At the ML-r²SCAN level, a neutral nickel vacancy ($\mathrm{V_{Ni}}$) in NiAs$_2$ (Pa$\bar{3}$) (under nickel-rich conditions) shows an E$_{form}$ of 2.67 eV.
According to ML-r²SCAN, a neutral zirconium vacancy ($\mathrm{V_{Zr}}$) in ZrPd$_5$P (P4/mmm) (under zirconium-rich conditions) has an E$_{form}$ of 2.98 eV.
At the ML-r²SCAN+D4 level, a neutral Po vacancy in NaThBiPo (P-3m1) (Po-rich) shows an E$_{form}$ of 3.59 eV.
According to ML-r²SCAN+U, a neutral O vacancy in Bi2O3 (R-3c) (O-rich) has an E$_{form}$ of 3.29 eV.
At the ML-r²SCAN level, a neutral bismuth vacancy ($\mathrm{V_{Bi}}$) in SrAu$_3$Bi$_3$ (P$\bar{3}$1m) (under bismuth-rich conditions) shows an E$_{form}$ of 0.74 eV.
According to ML-r²SCAN, a neutral germanium vacancy ($\mathrm{V_{Ge}}$) in LaPd$_6$Ge$_4$ (P$\bar{6}$m2) (under germanium-rich conditions) has an E$_{form}$ of 1.43 eV.
According to ML-r²SCAN, a neutral sulfur vacancy ($\mathrm{V_{S}}$) in Nd$_2$CuGaS$_5$ (Pnma) (under sulfur-rich conditions) has an E$_{form}$ of 2.70 eV.
According to ML-r²SCAN, a neutral oxygen vacancy ($\mathrm{V_{O}}$) in InGa$_3$O$_6$ (Ibam) (under oxygen-rich conditions) has an E$_{form}$ of 4.15 eV.
At the ML-r²SCAN level, a neutral Zr vacancy in SrY3Zr3Ga4P3 (I41md) (Zr-rich) shows an E$_{form}$ of 3.02 eV.
According to ML-r²SCAN, a neutral barium vacancy ($\mathrm{V_{Ba}}$) in BaZn$_2$Si$_2$O$_7$ (Cmcm) (under barium-rich conditions) has an E$_{form}$ of 11.13 eV.
At the ML-r²SCAN level, a neutral palladium vacancy ($\mathrm{V_{Pd}}$) in LaPd$_2$Si$_2$ (I4/mmm) (under palladium-rich conditions) shows an E$_{form}$ of 1.95 eV.
According to ML-r²SCAN, a neutral scandium vacancy ($\mathrm{V_{Sc}}$) in Sc$_2$Si$_4$N$_3$ (P1) (under scandium-rich conditions) has an E$_{form}$ of 4.66 eV.
At the ML-r²SCAN level, a neutral aluminum vacancy ($\mathrm{V_{Al}}$) in Zr$_2$Cr$_2$AlC$_3$ (P6$_3$/mmc) (under aluminum-rich conditions) shows an E$_{form}$ of 2.64 eV.
According to ML-r²SCAN, a neutral phosphorus vacancy ($\mathrm{Vac_{P}}$) in V$_6$AlP (P$\bar{3}$m1) (under phosphorus-rich conditions) has an E$_{form}$ of 4.58 eV.
At the ML-r²SCAN level, a neutral nickel vacancy ($\mathrm{V_{Ni}}$) in PtNiZn (P3m1) (under nickel-rich conditions) shows an E$_{form}$ of 0.63 eV.
According to ML-r²SCAN, a neutral In vacancy in In2Y4As3 (P-6m2) (In-rich) has an E$_{form}$ of 0.97 eV.
At the ML-r²SCAN level, a neutral calcium vacancy ($\mathrm{V_{Ca}}$) in CaPdBN (P4/nmm) (under calcium-rich conditions) shows an E$_{form}$ of 3.73 eV.
According to ML-r²SCAN, a neutral sulfur vacancy ($\mathrm{V_{S}}$) in ScGa$_3$S$_6$ (I4$_1$/amd) (under sulfur-rich conditions) has an E$_{form}$ of 2.15 eV.
According to ML-r²SCAN, a neutral nitrogen vacancy ($\mathrm{V_{N}}$) in Sc$_5$Hf$_2$N$_7$ (C2/m) (under nitrogen-rich conditions) has an E$_{form}$ of 4.50 eV.
According to ML-r²SCAN+rVV10, a neutral titanium vacancy ($\mathrm{V_{Ti}}$) in Ti$_3$Tl$_2$B$_4$ (P$\bar{3}$m1) (under titanium-rich conditions) has an E$_{form}$ of 4.21 eV.
According to ML-r²SCAN, a neutral iron vacancy ($\mathrm{V_{Fe}}$) in CrFe$_3$ (Pm$\bar{3}$m) (under iron-rich conditions) has an E$_{form}$ of 2.00 eV.
According to ML-r²SCAN+rVV10, a neutral oxygen vacancy ($\mathrm{V_{O}}$) in CaLaMgFeO$_6$ (Cm) (under oxygen-rich conditions) has an E$_{form}$ of 2.16 eV.
At the ML-r²SCAN level, a neutral yttrium vacancy ($\mathrm{V_{Y}}$) in Y$_3$Al$_5$O$_{12}$ (Ia$\bar{3}$d) (under yttrium-rich conditions) shows an E$_{form}$ of 15.28 eV.
According to ML-r²SCAN, a neutral oxygen vacancy ($\mathrm{V_{O}}$) in KNbO$_2$ (Cm) (under oxygen-rich conditions) has an E$_{form}$ of 5.94 eV.